Rough figures, taken from calculations and perturbed at random

formula	system	functional	distance of the -1/-3 level below the conduction band [eV]
monoclinic HfO2	magnesium at a hafnium site beside indium on the hafnium site	approximate HSE06	3.81